ML-r²SCAN predicts that MgAl₁₂Si₄O₂₇ in P3̄, #147 has a hole mass (along c) of 5.9 m_e.
ML-r²SCAN predicts that SbTa3O9 in Pnma has a hole mass (along c) of 5.2 m_e.
ML-r²SCAN predicts that YRhRu₂O₇ in Imma, #74 has a hole mass (along c) of 2.85 m_e.
ML-r²SCAN gives Ba₅V₃O₁₂Cl in P6₃/m, #176 a hole mass (along c) of 5.9 m_e.
ML-r²SCAN predicts that Ba₆Mg₃Ge₆Pb₂O₂₃ in P3, #143 has a hole mass (along c) of 2.85 m_e.
ML-r²SCAN gives LiAgV₂O₄F₄ in P2/c, #13 a hole mass (along c) of 11.6 m_e.
ML-r²SCAN predicts that KCaInF₆ in Imma, #74 has a hole mass (along c) of 13.5 m_e.
ML-r²SCAN gives ThPu₂O₆ in P3̄m1, #164 a hole mass (along c) of 4.7 m_e.
ML-r²SCAN gives CaIn₂Se₄ in Cmcm, #63 a hole mass (along c) of 0.79 m_e.
ML-r2SCAN+rVV10 gives Sb2Se2S in R3m a hole mass (along c) of 0.43 m_e.
ML-r2SCAN+U predicts that Ba₃Nb₂VO₉ in P3̄m1, #164 has a hole mass (along c) of 7.1 m_e.
ML-r2SCAN+rVV10 predicts that LiBeP in P4/nmm has a hole mass (along c) of 3.0 m_e.
ML-r2SCAN+rVV10 gives SrZnF4 in Pnma a hole mass (along c) of 8.4 m_e.
ML-r2SCAN+rVV10 predicts that Fr2RhPbBr4F6 in P3m1 has a hole mass (along c) of 8.8 m_e.
ML-r2SCAN+U predicts that KBaCrO₄ in Pnma, #62 has a hole mass (along c) of 12.8 m_e.
ML-r2SCAN+U gives Mn₂CrGaSn₂O₁₂ in P1, #1 a hole mass (along c) of 5.2 m_e.